Properties predicted by machine learning for possibly hypothetical materials.

TaSi$_{2}$Pt$_{2}$W$_{2}$ in No. 25, (100) facet / ML-r2SCAN+rVV10 / workfunction: 4.81 eV
Cu2CdSiTe2Se2 in Fmm2, I on Te's site, in the growth that favours it most / ML-r2SCAN+rVV10 with HSE06 band edges (remark: further charges may be stable) / energy of defect formation with the Fermi level at the gap centre: 1.15 eV
Ta$_{3}$Ti$_{12}$Mn$_{14}$In$_{4}$Co$_{3}$ in No. 156 / ML-r²SCAN / ω$_{p}$: 1.74 eV
sodium chloride (001) with a chromium(110) overlayer / ML-r2SCAN+rVV10 with HSE06 band edges / φ$_{Bn}$: 1.93 eV